According to ML-r²SCAN, Ta3Nb3In5CuRh12 (R-3m) has a shear elastic modulus of 55 GPa.
According to ML-r2SCAN+rVV10, GeSeS (Pnna) has a shear elastic modulus of 12.4 GPa.
According to ML-r2SCAN+rVV10, SrGa3Ge (I4mm) has a shear elastic modulus of 23.4 GPa.
According to ML-r²SCAN, HfZr2Zn6Ru2Au4 (Imm2) has a shear elastic modulus of 51 GPa.